Machine-learning estimates (not first-principles results)

[ML-r2SCAN+rVV10] zinc phosphinate [Pmma, No. 51], (001) surface plane: IP = 6.47 eV